Cs2AgBi0.2Sb0.8Br6 has an ML-estimated band gap of approximately 2.0 electronvolts.